Rough figures, taken from calculations and perturbed at random

Task: estimate the approximate HSE06 result for Sn at a Si site beside substitutional P on the Si sublattice in α-quartz SiO2.
Answer: stabilization energy of the pair in P_Si(+1) + Sn_Si(0) → P_Si–Sn_Si(+1) 0.04 eV